iridium ditelluride/zinc selenide (001) Schottky contact by ML-r²SCAN -> interfacial energy 0.83 J m-2